| compound | symmetry | method | electron work function [eV] |
|---|---|---|---|
| Fe₃Ti₂Zn (112̄3) | P6₃/mmc, #194 | ML-DFT-r2SCAN | 3.96 |